* Hf3Cr2NbO9 (P-3m1): ML-r²SCAN+U plasma frequency 1.20 eV
* monoclinic Y₃PtTe (P2₁/m): ML-r²SCAN+rVV10 plasma frequency 2.09 eV
* Ca2Yb2P2ICl (P2/m): ML-r²SCAN+rVV10 plasma frequency 0.76 eV
* monoclinic Sr₂AlSi (P2₁/m): ML-r²SCAN plasma frequency 2.09 eV